Surrogate-model predictions

| formula | space group | case | functional | remark | result |
|---|---|---|---|---|---|
| wurtzite GaN | P63mc | Sc on Ga's site next to W on Ga's site | ML-predicted HSE | - | E_b (positive = bound) for (Sc_Ga–W_Ga)^3+ formed from Sc_Ga^0 + W_Ga^3+ 0.08 eV |
| CdTe | F-43m | Ti migration by the interstitial mechanism, zinc-blende, charge 0 | estimated HSE | - | migration barrier 0.72 eV |
| CaF2 | Fm-3m | C on Ca's site next to La on Ca's site | ML-HSE | shallow levels aren't counted | (1-/2-) thermodynamic transition level above the valence band edge 7.55 eV |
| baddeleyite (zirconium oxide) | - | C–Na complex (C_i–Na_i) | estimated HSE | shallow levels aren't counted | (5+/2+) thermodynamic transition level above the valence band edge 2.65 eV |
| ZrSiO4 | I41/amd | Zn migration by the interstitial mechanism, zircon-type, charge +2 | ML-HSE | - | migration barrier 0.12 eV |
| h-boron nitride | #194 | Mo–N complex (Mo_B–N_B) | surrogate HSE | shallow levels aren't counted | (1-/2-) thermodynamic transition level below the conduction band edge 0.19 eV |
| elemental silicon (Si) | - | Ni–Si complex (Ni_i–Si_i) | ML-HSE | - | E_b (positive = bound) for E_F = E_v + E_g/2 0.61 eV |
| aluminium nitride (AlN) | - | Mn–P complex (Mn_Al–P_Al) | ML-estimated HSE | shallow levels aren't counted | (1+/1-) thermodynamic transition level above the valence band edge 4.34 eV |
| CuAu-I ordered InGaAs2 | - | F–C complex (F_As–C_i), alloy with ordered site occupancy | estimated HSE | - | E_b (positive = bound) for E_F = E_v + E_g/2 1.22 eV |
| alpha-quartz SiO2 | P3221 | Li on Si's site next to N on O's site | ML-predicted HSE | - | E_b (positive = bound) for (Li_Si–N_O)^2- formed from Li_Si^2- + N_O^0 1.39 eV |
| rutile titanium(IV) oxide | - | migration of the Si_O–Va_O pair, net charge 0 | ML-estimated r²SCAN | - | migration barrier 1.8 eV |
| diamond-cubic carbon | - | Ag diffusing interstitially, singly positive | ML-r²SCAN | - | migration barrier 2.51 eV |